Machine-learning estimates, not calculations

surrogate HSE06 hybrid DFT predicts that migration of the Ru interstitial in orthorhombic disilicon dinitride oxide (3+ charge state) has a migration barrier of 0.89 eV.